BaTi0.5Ge0.5O3/LaAl0.25Sc0.75O3, pseudomorphic on LaInO3(001) by an ML model of a dielectric-dependent hybrid with spin–orbit coupling (remark: this method failed a lab check) -> Ec(LaAl0.25Sc0.75O3) - Ec(BaTi0.5Ge0.5O3) 2.16 eV
Al32O47 in P2 by ML-DFT (r2SCAN) -> ΔHf -3.24 eV/atom